Formula; Space group; Case; Functional; Remark; Result
Ge3Si13; P1, No. 1; N at the Ge position; ML-HSE06; further charges may be stable; (1-/0) defect level above the top of the valence band 0.83 eV
Pnma Ru2Si (001)/C2/m Sc2Si2O7 (110) junction, coincidence cell 3; -; -; ML-r2SCAN+rVV10; this method failed a lab check; ideal work of separation 1.00 J/m2